Ni51Si49 glass
functional: ML-r2SCAN
remark: a learned potential made the glass
formation energy E_f: -0.29 eV/atom